PtAl2 on diamond(111) by ML-r2SCAN → γ_int 3.43 J m-2
Fm-3m NaCl(100) on Cmcm ScGe2(010) by ML-r2SCAN+rVV10 (remark: this method failed a lab check) → work of separation 0.63 J m-2
W3Ni on amorphous HfSiO4 by ML-r2SCAN (remark: a learned potential made the glass) → unrelaxed work of separation 1.59 J m-2
amorphous Ge68Zn18Si14 oxide by ML-r2SCAN+rVV10 (remark: a learned potential made the glass) → dens. 3.82 g/cm^3